ML estimates

chalcopyrite ZnSnSb2 (111); ML-r2SCAN+rVV10; surface energy γ: 0.7 J/m²
monoclinic beryllium diphosphide (11-1)/trirutile-type magnesium tantalate (100) interface; ML-r2SCAN+rVV10 with HSE06 band edges; valence band step from MgTa2O6 to BeP2: 3.5 eV
Ra14NpH7Cl9O8 (Pm); ML-r2SCAN+rVV10; electron effective mass: 10 m_0
CuFe2Se3 (P2/m); ML-r2SCAN and HSE06; total (electronic + ionic) dielectric constant: 13
Br5 Fe1 Tl3 (Pma2); ML-r2SCAN+U+rVV10; shear modulus: 8 GPa
Al0.9375Ga0.0625As0.5P0.5/ZnSe on In0.3125Ga0.6875As(001); ML-HSE06+SOC (remark: this method failed a lab check); valence band step from ZnSe to Al0.9375Ga0.0625As0.5P0.5: 0.3 eV
Ba2 P2 S6 (P21/c), Br_S; ML-r2SCAN+rVV10 with HSE06 band edges (remark: further charges may be stable); acceptor level (0/−) above E_v: 2.3 eV
La0.5Bi0.5Ga0.75Sc0.25O3/calcium stannate heterojunction, pseudomorphic on AgNbO3(001); an ML model of a dielectric-dependent hybrid+SOC (remark: this method failed a lab check); valence band step from CaSnO3 to La0.5Bi0.5Ga0.75Sc0.25O3: 1.5 eV
Br8 I4 In1 Np2 Rb1 Zr1 (P-42m); ML-HSE06; estimated electronic band gap: 2.3 eV
barium germanium oxide glass (Ba0.93Ge0.07O1.07); ML-r2SCAN+rVV10 (remark: a learned potential made the glass); elastic modulus (E): 38 GPa
Se-W-Te-P glass (20 at.% W, 9 at.% Te and 4 at.% P, balance Se); ML-r²SCAN (remark: a learned potential made the glass); static relative permittivity: 12
rock salt-type magnesium oxide (001) with a Pt3Sn(111) overlayer; ML-r2SCAN+rVV10 with HSE06 band edges; Schottky barrier to the conduction band: 4.0 eV
zinc gallium tungsten oxide glass (Ga/(Zn+Ga+W) = 0.33, W/(Zn+Ga+W) = 0.12); ML-r2SCAN+rVV10 (remark: a learned potential made the glass); dens.: 5.7 g/cm3
K2 Se3 Sn2 (C2/c); ML-HSE06; estimated electronic band gap: 1.6 eV
tetragonal Si3Ge(112) [diamond structure (110)]/α-CaF2(110) interface, coincidence cell 2; ML-r2SCAN+rVV10 (remark: this method failed a lab check); work of separation W_sep: 0.9 J/m²
La2 O5 Th3 (R-3m); ML-r²SCAN; estimated electronic band gap: 0.0 eV